Machine-learning estimates, not calculations

{"formula": "Ta2GaC(0001)/NbRh3(100) junction", "xc": "estimated r²SCAN+rVV10", "work of separation [J/m²]": 6.11}
{"formula": "Pnma NiGe(101) on P43212 SiO2(100)", "xc": "estimated r²SCAN+rVV10", "remark": "this method failed a lab check: work of separation", "work of separation [J/m²]": 2.2}